Estimated by a model fitted to DFT

## Sc₅Ge₃(0001) [P6₃/mcm]/NiB(111) [Cmcm] stack
ML-estimated r²SCAN+rVV10 results
work of separation: 2.65 J/m2

## NbSb₂(201̄) [C2/m]/SrSn(010) [Cmcm] stack
ML-estimated r²SCAN+rVV10 results
work of separation: 1.04 J/m2

## CoSn₂(100) [I4/mcm]/LaZn(111) [Pm3̄m] stack
ML-estimated r²SCAN+rVV10 results
work of separation: 2.42 J/m2

## Ir(111) on PdSi(011) (MnP structure)
ML-estimated r²SCAN+rVV10 results
remark: this method has passed no lab check, and failed one on pairs that react
work of separation: 3.72 J/m2

## CoGe₂(111) [Cmce]/ThCu₂P₂(101̄1) [P3̄m1] stack
ML-estimated r²SCAN+rVV10 results
remark: this method failed a lab check: work of separation
work of separation: 1.38 J/m2

## ScNiSb(110) [F4̄3m]/HfSe₃(001) [P2₁/m] stack
ML-estimated r²SCAN+rVV10 results
work of separation: 1.07 J/m2

## MgPd(110) [Pm3̄m]/BeTe(110) [F4̄3m] stack
ML-estimated r²SCAN+rVV10 results
remark: this method failed a lab check: work of separation
work of separation: 1.09 J/m2

## GaS(0001) [P6₃/mmc]/ThCu₂P₂(0001) [P3̄m1] stack
ML-estimated r²SCAN+rVV10 results
work of separation: 0.4 J/m2

## ZrGeO₄(112) [I4₁/a]/AgAlTe₂(101) [I4̄2d] stack
ML-estimated r²SCAN+rVV10 results
work of separation: 0.74 J/m2

## P63/mmc Zr2InN(10-10) on P-3m1 ZrS2(0001)
ML-estimated r²SCAN+rVV10 results
remark: this method failed a lab check: work of separation
work of separation: 1.28 J/m2

## GaP(100) [F4̄3m]/K₂SiF₆(110) [Fm3̄m] stack
ML-estimated r²SCAN+rVV10 results
work of separation: 0.27 J/m2

## Nb₃Te(110) [Pm3̄n]/B₆O(011̄2) [R3̄m] stack
ML-estimated r²SCAN+rVV10 results
remark: this method failed a lab check: work of separation
work of separation: 4.1 J/m2

## Pb(111) on CrB-type YSi(111)
ML-estimated r²SCAN+rVV10 results
remark: this method has passed no lab check, and failed one on pairs that react
work of separation: 1.17 J/m2

## Au(100) [Fm3̄m]/Ni₃P(110) [I4̄] stack
ML-estimated r²SCAN+rVV10 results
work of separation: 2.58 J/m2

## BaTe₂(112) [I4/mcm]/KBr(100) [Fm3̄m] stack
ML-estimated r²SCAN+rVV10 results
work of separation: 0.29 J/m2

## La(111) on LaPO4(001) (monazite structure)
ML-estimated r²SCAN+rVV10 results
remark: this method failed a lab check: a work of adhesion's change between two substrates
work of separation: 1.14 J/m2

## I-42m V3S(101) on Pbcn W2C(010)
ML-estimated r²SCAN+rVV10 results
work of separation: 5.08 J/m2

## RuAl(100) [Pm3̄m]/CaO(100) [Fm3̄m] stack
ML-estimated r²SCAN+rVV10 results
remark: this method failed a lab check: work of separation
work of separation: 1.74 J/m2

## C2/m Pt3Si(10-1) on Fd-3m TiW(110) [bcc (110)]
ML-estimated r²SCAN+rVV10 results
work of separation: 4.41 J/m2

## R-3m Ti5Al2C3(0001) on I4122 CdAs2(100)
ML-estimated r²SCAN+rVV10 results
remark: this method failed a lab check: work of separation
work of separation: 3.21 J/m2

## Sc(0001) on TiO₂(001) (anatase type)
ML-estimated r²SCAN+rVV10 results
remark: this method failed a lab check: a work of adhesion's change between two substrates
work of separation: 3.14 J/m2

## YSF(101̄0) [P6₃/mmc]/CaSe(100) [Fm3̄m] stack
ML-estimated r²SCAN+rVV10 results
work of separation: 0.37 J/m2

## P63/mmc Mg(0001) on I4/mmm TiGa3(101)
ML-estimated r²SCAN+rVV10 results
work of separation: 1.8 J/m2

## Pd(001) on monazite-type LaPO₄(001)
ML-estimated r²SCAN+rVV10 results
remark: this method failed a lab check: a work of adhesion's change between two substrates
work of separation: 0.94 J/m2